Q: What does ML-r2SCAN+rVV10 with HSE06 band edges give for vanadium at the Pd position in monoclinic PdAs₂S₄ in No. 14 (remark: further charges may be stable)?
A: The (0/1+) thermodynamic transition level above the valence band edge is 0.99 eV.

Task: estimate the ML-DD-RSH-CAM result for a Se monovacancy in orthorhombic PbYAgTeSe₂ in No. 63 (remark: further charges may be stable).
Answer: (0/1+) thermodynamic transition level above the valence band edge 0.62 eV